Output of a DFT surrogate for real and hypothetical materials (not calculations):

## rhombohedral Sc4Co2RuIr (space group R-3m)
ML-r²SCAN results
wavelength at the reflectance minimum: 460 nm

## orthorhombic CoZn2Ga (space group Cmmm)
ML-r²SCAN results
wavelength at the reflectance minimum: 491 nm

## RhMgPt6 (space group P4/mmm)
ML-r²SCAN results
wavelength at the reflectance minimum: 508 nm

## trigonal Ba8Sr3Y3Zn9As5 (space group P312)
ML-r2SCAN+rVV10 results
wavelength at the reflectance minimum: 533 nm